Machine-learning estimates (not simulated directly).

When LiUVO6 in P21/c is calculated with ML-r²SCAN, the ΔE to next VB (same spin) is 0.00 eV.
We ran ML-r2SCAN+U on NaMnGaF₆ in P4₂nm, tetragonal and found that its ΔE to next VB (same spin) is 0.00 eV.
We ran ML-r2SCAN+U on Sr₂CrAsO₆ in Fm-3m, cubic and found that its ΔE to next VB (same spin) is 0.15 eV.
When NiEu(OH)2I2 in Cm is calculated with ML-r²SCAN, the ΔE to next VB (same spin) is 0.01 eV.
When La₂Ni₂O₅ in P4/mmm, tetragonal is calculated with ML-r2SCAN+U, the ΔE to next VB (same spin) is 0.04 eV.
When CdMn7In16O32 in P-43m is calculated with ML-r2SCAN+U, the ΔE to next VB (same spin) is 0.00 eV.
We ran ML-r2SCAN+U on Tl₂Mn₂TeO₆ in C2/m, monoclinic and found that its ΔE to next VB (same spin) is 0.23 eV.
When ThCuSe2 in P21/c is calculated with ML-r²SCAN, the ΔE to next VB (same spin) is 0.02 eV.
We ran ML-r2SCAN+U on Mg2Mn2CoWO8 in P212121 and found that its ΔE to next VB (same spin) is 0.00 eV.
We ran ML-r2SCAN+rVV10 on TlCuAsBr6 in C2 and found that its ΔE to next VB (same spin) is 0.12 eV.
We ran ML-r2SCAN+U on RaCoF₅ in P2₁2₁2₁, orthorhombic and found that its ΔE to next VB (same spin) is 0.00 eV.
When Rb2Ni3F8 in C2/m is calculated with ML-r2SCAN+U, the ΔE to next VB (same spin) is 0.02 eV.
We ran ML-r2SCAN+rVV10 on Rb₂EuMgSb₂ in P-4m2, tetragonal and found that its ΔE to next VB (same spin) is 0.00 eV.
We ran ML-r2SCAN+U on BaU₂(AsO₄)₃ in P2₁/c, monoclinic and found that its ΔE to next VB (same spin) is 0.00 eV.
We ran ML-r2SCAN+U on Na₂PuO₄ in Pbam, orthorhombic and found that its ΔE to next VB (same spin) is 0.02 eV.
When RbHgMoCl₆ in C2, monoclinic is calculated with ML-r2SCAN+U+rVV10, the ΔE to next VB (same spin) is 0.04 eV.
We ran ML-r2SCAN+rVV10 on Rb2BaUO4 in P2/m and found that its ΔE to next VB (same spin) is 0.55 eV.
We ran ML-r2SCAN+U+rVV10 on Cs3NaTi2FeCl10 in C2/c and found that its ΔE to next VB (same spin) is 0.00 eV.
We ran ML-r2SCAN+rVV10 on Cs₃Bi₃PuS₈ in R-3m, rhombohedral and found that its ΔE to next VB (same spin) is 0.03 eV.
We ran ML-r2SCAN+U on K₇Rb₂Pa₂V₃F₂₆ in P1, triclinic and found that its ΔE to next VB (same spin) is 0.01 eV.
We ran ML-r2SCAN+U on Cr₂SnO₄ in Imma, orthorhombic and found that its ΔE to next VB (same spin) is 0.13 eV.
When Tl₂V₃Br₈ in C2/m, monoclinic is calculated with ML-r2SCAN+U+rVV10, the ΔE to next VB (same spin) is 0.03 eV.
When LiKMnBr₆ in P312, trigonal is calculated with ML-r2SCAN+U+rVV10, the ΔE to next VB (same spin) is 0.00 eV.
We ran ML-r2SCAN+U on RbLuMnO3 in Cmcm and found that its ΔE to next VB (same spin) is 0.02 eV.